Learned estimates of DFT results for materials that may not exist (not first-principles results):

CsAc(SO4)2 [P2_1/m]; ML-r2SCAN + spin-orbit coupling; spin splitting of the conduction band 0 meV
TaGa2AsO2F10 [P4mm]; ML-r2SCAN + spin-orbit coupling; spin splitting of the conduction band 0 meV
Rb4AgAuAs2 [P6_3/mmc]; ML-r2SCAN + spin-orbit coupling; spin splitting of the conduction band 0 meV
Li2In3AgSn3O12 [Pba2]; ML-r2SCAN + spin-orbit coupling; spin splitting of the conduction band 0 meV
Te14H26CdN2O14S2 [P-1]; ML-r2SCAN + spin-orbit coupling; spin splitting of the conduction band 0 meV
CsBa6Be4Hg3As3P6 [Cmc21]; ML-r2SCAN + spin-orbit coupling; spin splitting of the conduction band 0 meV
YAlS3 [Pnma]; ML-r2SCAN + spin-orbit coupling; spin splitting of the conduction band 0 meV
Li2SnP2 [Ibam]; ML-r2SCAN + spin-orbit coupling; spin splitting of the conduction band 0 meV
Sr6Sb3N [R-3]; ML-r2SCAN + spin-orbit coupling; spin splitting of the conduction band 0 meV
C12H36Br8Ta6O2Pd3 [P-1]; ML-r2SCAN + spin-orbit coupling; spin splitting of the conduction band 0 meV
Zr5Zn6S4Br4Cl24 [C2/m]; ML-r2SCAN + spin-orbit coupling; spin splitting of the conduction band 0 meV
Ni3Te2O9 [Pmn2_1]; ML-r2SCAN + spin-orbit coupling; spin splitting of the conduction band 0 meV
Sr2Ga2Sn2O9 [Pbcn]; ML-r2SCAN + spin-orbit coupling; spin splitting of the conduction band 0 meV
ZnPtF4 [P-1]; ML-r2SCAN + spin-orbit coupling; spin splitting of the conduction band 0 meV
Na2SrGeS4 [R3c]; ML-r2SCAN + spin-orbit coupling; spin splitting of the conduction band 0 meV
FrGdHgSe3 [Cmcm]; ML-r2SCAN + spin-orbit coupling; spin splitting of the conduction band 0 meV
C5H10Cl3MoO2 [P-1]; ML-r2SCAN + spin-orbit coupling; spin splitting of the conduction band 0 meV
Bi2TeO6 [P4_2/mnm]; ML-r2SCAN + spin-orbit coupling; spin splitting of the conduction band 0 meV
Rb2Sc2TiTe6 [C2/m]; ML-r2SCAN + spin-orbit coupling; spin splitting of the conduction band 0 meV
Ag6Br5Cl [P3m1]; ML-r2SCAN + spin-orbit coupling; spin splitting of the conduction band 0 meV
KCrP2Se5S2 [C2]; ML-r2SCAN + spin-orbit coupling; spin splitting of the conduction band 10 meV
CsLaSe2 [R-3m]; ML-r2SCAN + spin-orbit coupling; spin splitting of the conduction band 0 meV
Rb2HVO3 [Pnma]; ML-r2SCAN + spin-orbit coupling; spin splitting of the conduction band 0 meV
Tl2TiSnF6 [P1]; ML-r2SCAN + spin-orbit coupling; spin splitting of the conduction band 49 meV